According to ML-r2SCAN, DyPd4Ag (#216) has a shear modulus of 52 GPa.